According to ML-r2SCAN, the (100) orthorhombic CoPSe surface [Pbca] has a scalar surface stress ½ Tr f (positive if tensile) of -0.3 N/m. According to ML-r2SCAN+rVV10, the (110) monoclinic Rb4Ge(P2S6)2 surface [C2/c] has a scalar surface stress ½ Tr f (positive if tensile) of 0.0 N/m. At the ML-r2SCAN+U level, the (11-20) rhombohedral VSc2O7 surface [R3m] shows a scalar surface stress ½ Tr f (positive if tensile) of 1.1 N/m. According to ML-r2SCAN+rVV10, the (102) surface of MgZnSe2 [I-42d] has a scalar surface stress ½ Tr f (positive if tensile) of 0.2 N/m. According to ML-r2SCAN, the (001) tetragonal V2MnAl surface [P4/mmm] has a scalar surface stress ½ Tr f (positive if tensile) of 1.6 N/m. According to ML-r2SCAN+rVV10, the (111) cubic CoTe surface [Pm-3m] has a scalar surface stress ½ Tr f (positive if tensile) of 0.9 N/m. According to ML-r2SCAN, the (001) surface of LiYGeO4 [P21/c] has a scalar surface stress ½ Tr f (positive if tensile) of 0.4 N/m. At the ML-r2SCAN+rVV10 level, the (100) cubic LaSb surface [Fm-3m] shows a scalar surface stress ½ Tr f (positive if tensile) of 0.9 N/m. According to ML-r2SCAN, the (010) monoclinic OsSb2O7 surface [Cc] has a scalar surface stress ½ Tr f (positive if tensile) of 0.4 N/m. According to ML-r2SCAN, the (010) α-Ti2Se surface has a scalar surface stress ½ Tr f (positive if tensile) of 1.0 N/m. At the ML-r2SCAN level, the (001) tetragonal V5SiO2 surface [I4/mcm] shows a scalar surface stress ½ Tr f (positive if tensile) of 0.5 N/m. According to ML-r2SCAN+rVV10, the (20-1) surface of In2TeSe6 [C2/m] has a scalar surface stress ½ Tr f (positive if tensile) of 0.1 N/m. According to ML-r2SCAN, the (131) monoclinic ZrO2 surface [C2/m] has a scalar surface stress ½ Tr f (positive if tensile) of 2.4 N/m. At the ML-r2SCAN level, the (011) triclinic LiPrYIrO6 surface [P-1] shows a scalar surface stress ½ Tr f (positive if tensile) of 0.1 N/m. At the ML-r2SCAN level, the (110) surface of Sr4Sn5Si4O22 [C2/m] shows a scalar surface stress ½ Tr f (positive if tensile) of 1.2 N/m. At the ML-r2SCAN level, the (13-3) monoclinic BeY5Se6 surface [C2/m] shows a scalar surface stress ½ Tr f (positive if tensile) of 1.3 N/m. According to ML-r2SCAN, the (011) triclinic MgCa2In2Ge surface [P-1] has a scalar surface stress ½ Tr f (positive if tensile) of 0.6 N/m. According to ML-r2SCAN, the (10-1) triclinic C14H17IO3 surface [P-1] has a scalar surface stress ½ Tr f (positive if tensile) of 0.1 N/m. According to ML-r2SCAN, the (100) cubic Zn4P6N12O surface [I-43m] has a scalar surface stress ½ Tr f (positive if tensile) of 3.1 N/m. According to ML-r2SCAN, the (0001) trigonal V3O surface [P312] has a scalar surface stress ½ Tr f (positive if tensile) of 0.3 N/m. At the ML-r2SCAN level, the (100) surface of TlF [Fm-3m] shows a scalar surface stress ½ Tr f (positive if tensile) of 0.2 N/m. At the ML-r2SCAN level, the (0001) hexagonal RuSi2 surface [P6222] shows a scalar surface stress ½ Tr f (positive if tensile) of 1.4 N/m. According to ML-r2SCAN+U, the (100) orthorhombic CuFeRh2O5 surface [Cmc21] has a scalar surface stress ½ Tr f (positive if tensile) of 0.3 N/m. At the ML-r2SCAN level, the (010) monoclinic K4HgCdAsP surface [Cm] shows a scalar surface stress ½ Tr f (positive if tensile) of 0.2 N/m.